Estimates for ideal, clean interfaces

formula, theory, remark, result
CoPt(100) [P4/mmm]/silica(10-10) [P3221], ML-r2SCAN+rVV10, this method failed a lab check: work of separation, work of interfacial separation 2.2 J m⁻²
P4/nmm Ta2Se(001) on Fm-3m ScB12(100), ML-r2SCAN+rVV10, -, work of interfacial separation 0.6 J m⁻²
TiRu(110) [Pm-3m]/pentatitanium trisilicide (10-10) [P63/mcm], ML-r2SCAN+rVV10, -, work of interfacial separation 5 J m⁻²
platinum(111) [Fm-3m]/NdGa2(10-11) [P6/mmm], ML-r2SCAN+rVV10, -, work of interfacial separation 3.9 J m⁻²
Pnma FeB(110) on I41/amd Mo2N(001), ML-r2SCAN+rVV10, -, work of interfacial separation 3.5 J m⁻²
tellurium dioxide (101) [P41212]/yttrium phosphate (110) [I41/amd], ML-r2SCAN+rVV10, -, work of interfacial separation 0.6 J m⁻²
dysprosium(10-10) [P63/mmc]/diyttrium carbide (0001) [R-3m], ML-r2SCAN+rVV10, -, work of interfacial separation 1.7 J m⁻²
YRh2(110) [Fd-3m]/ruthenium aluminide (110) [Pm-3m], ML-r2SCAN+rVV10, -, work of interfacial separation 4 J m⁻²
pentamolybdenum trisilicide (100) [I4/mcm]/Zr9S2(001) [I41/amd], ML-r2SCAN+rVV10, -, work of interfacial separation 4.1 J m⁻²
LiPd(10-10) [P-6m2]/molybdenum diboride (10-14) [R-3m], ML-r2SCAN+rVV10, -, work of interfacial separation 3.1 J m⁻²
P63/mmc Cd(0001) on R-3m As(0001), ML-r2SCAN+rVV10, -, work of interfacial separation 0.6 J m⁻²
nickel carbide (01-12) [R-3c]/iron diphosphide (001) [Pnnm], ML-r2SCAN+rVV10, this method failed a lab check: work of separation, work of interfacial separation 3.8 J m⁻²
zirconium nitride (100) [Fm-3m]/ZrRu(111) [Pm-3m], ML-r2SCAN+rVV10, -, work of interfacial separation 3.1 J m⁻²
rhodium(100) [Fm-3m]/manganese(II) fluoride (110) [P42/mnm], ML-r2SCAN+rVV10, this method failed a lab check: work of separation, work of interfacial separation 0.8 J m⁻²
copper(111) [Fm-3m]/lithium chloride (100) [Fm-3m], ML-r2SCAN+rVV10, this method failed a lab check: work of separation, work of interfacial separation 0.4 J m⁻²
Cu3Au(111) [Pm-3m]/zirconia(100) [P42/nmc], ML-r2SCAN+rVV10, this method failed a lab check: work of separation, work of interfacial separation 1 J m⁻²
RbTmS2(10-11) [R-3m]/samarium oxysulfide (01-11) [P-3m1], ML-r2SCAN+rVV10, -, work of interfacial separation 0.8 J m⁻²
interface between aluminum(001) and Hf-terminated orthorhombic perovskite-structured strontium hafnate (101), ML-r2SCAN+rVV10, this method failed a lab check: a work of adhesion's change between two substrates, work of separation (WoS) 1.5 J m⁻²
Pm-3m MgPd(100) on P6/mmm YSi2(10-10), ML-r2SCAN+rVV10, -, work of interfacial separation 3.3 J m⁻²
interface between sodium(110) and Ti-terminated 211 MAX-structured Ti2SC(0001), ML-r2SCAN+rVV10, "this method has passed no lab check, and failed one on pairs that react", work of separation (WoS) 1.2 J m⁻²
interface between zirconium(0001) and YB-terminated aluminium diboride-structured yttrium diboride (11−21), ML-r2SCAN+rVV10, "this method has passed no lab check, and failed one on pairs that react", work of separation (WoS) 3.5 J m⁻²
AuSn(10-11) [P63/mmc]/Ti2AlC(0001) [P63/mmc], ML-r2SCAN+rVV10, -, work of interfacial separation 3.4 J m⁻²
erbium antimonide (100) [Fm-3m]/CoGa3(001) [P42/mnm], ML-r2SCAN+rVV10, -, work of interfacial separation 1.9 J m⁻²
niobium monoxide (100) [Pm-3m]/YRh2(100) [Fd-3m], ML-r2SCAN+rVV10, -, work of interfacial separation 3.5 J m⁻²
P42/mnm V8N(100) on Pm-3m Pd3Sn(100), ML-r2SCAN+rVV10, -, work of interfacial separation 4.9 J m⁻²
calcium stannate (10-14) [R-3]/cesium lead chloride (100) [Pm-3m], ML-r2SCAN+rVV10, -, work of interfacial separation 0.9 J m⁻²
nickel germanide (011) [Pnma]/lanthanum monosulfide (100) [Fm-3m], ML-r2SCAN+rVV10, -, work of interfacial separation 1.7 J m⁻²
Pm-3m TaIr3(100) on Fm-3m LaS(100), ML-r2SCAN+rVV10, -, work of interfacial separation 2.8 J m⁻²
aluminum arsenide (100) [F-43m]/Ba2ZrS4(001) [I4/mmm], ML-r2SCAN+rVV10, -, work of interfacial separation 0.9 J m⁻²
P63mc ZnS(0001)A on Fm-3m Cs2PbCl6(111), ML-r2SCAN+rVV10, -, work of interfacial separation 0.9 J m⁻²
Pm-3m SrZrO3(110) on I-42d CdSnAs2(100), ML-r2SCAN+rVV10, -, work of interfacial separation 0.6 J m⁻²
P42/mnm MoO2(100) on I4/mcm Ir3Si(101), ML-r2SCAN+rVV10, -, work of interfacial separation 2.1 J m⁻²